| compound | symmetry | system | functional | result |
|---|---|---|---|---|
| ScHfC<sub>2</sub> | R-3m | - | ML-r²SCAN | mean linear thermal expansion at 300 K 6.4 ppm/K |
| SrZrSiO<sub>5</sub> | C2/c | (130) surface, from the bulk band edges | ML-HSE06 | ionization energy 7.79 eV |